compound; functional; remark; result
NaSbO3/KTa0.25Nb0.75O3 on SrZr0.75Hf0.25O3(001); an ML model of a dielectric-dependent hybrid+SOC; this method failed a lab check; electron barrier from NaSbO3 into KTa0.25Nb0.75O3 0.87 eV
interface of PbSnO3 with PbTiO3, (001) orientation, at the in-plane lattice constant of PrScO3; an ML model of a dielectric-dependent hybrid+SOC; this method failed a lab check; electron barrier from PbSnO3 into PbTiO3 -0.21 eV
interface of CaSnO3 with NaSbO3, (001) orientation, at the in-plane lattice constant of PbHf0.5Ge0.5O3; an ML model of a dielectric-dependent hybrid+SOC; this method failed a lab check; electron barrier from CaSnO3 into NaSbO3 -1.89 eV
interface of CaGe0.5Sn0.5O3 with Pb0.5Ba0.5SnO3, (001) orientation, at the in-plane lattice constant of Sr0.5Pb0.5SnO3; an ML model of a dielectric-dependent hybrid+SOC; this method failed a lab check; electron barrier from CaSn0.5Ge0.5O3 into Ba0.5Pb0.5SnO3 -0.41 eV
interface of PbGeO3 with PbSnO3, (001) orientation, at the in-plane lattice constant of CaTiO3; an ML model of a dielectric-dependent hybrid+SOC; this method failed a lab check; electron barrier from PbGeO3 into PbSnO3 2.02 eV
interface of SrTi0.25Hf0.75O3 with Ba0.5Sr0.5Zr0.75Sn0.25O3, (001) orientation, at the in-plane lattice constant of Sr0.5Pb0.5Hf0.25Sn0.75O3; an ML model of a dielectric-dependent hybrid+SOC; this method failed a lab check; electron barrier from SrHf0.75Ti0.25O3 into Ba0.5Sr0.5Zr0.75Sn0.25O3 0.95 eV
interface of β-Al0.25In0.5Ga1.25O3 with β-Al1.25In0.25Ga0.5O3, (001) orientation, at the in-plane lattice constant of β-Ga2O3; an ML model of a dielectric-dependent hybrid+SOC; this method failed a lab check; electron barrier from β-Al0.25In0.5Ga1.25O3 into β-Al1.25In0.25Ga0.5O3 0.85 eV
β-AlIn0.25Ga0.75O3/β-Al1.25In0.25Ga0.5O3 on β-Al0.75In0.5Ga0.75O3(001); an ML model of a dielectric-dependent hybrid+SOC; this method failed a lab check; electron barrier from β-AlIn0.25Ga0.75O3 into β-Al1.25In0.25Ga0.5O3 0.11 eV